These calculated values have been blurred a little, so none is exact

[approximate HSE06] m-HfO2, 1NN complex of Sc at a site normally held by Hf with Y at a site normally held by Hf: neutral-state association energy = 1.36 eV
[approximate HSE06] 4H-SiC in P63mc, complex of interstitial C and interstitial H at nearest-neighbour separation: ε(+1/0) above the valence band maximum = 0.98 eV
[approximate HSE06] zinc-blende GaAs, Te_As-V_Ga pair (remark: v_Ga can rearrange into a lower defect): stabilization energy of the pair in Te_As(+1) + v_Ga(-1) → Te_As–v_Ga(0) = 0.92 eV
[approximate r2SCAN] wurtzite BeO, interstitially diffusing P [-1]: kinetic barrier to long-range diffusion (in all three dimensions) = 1.12 eV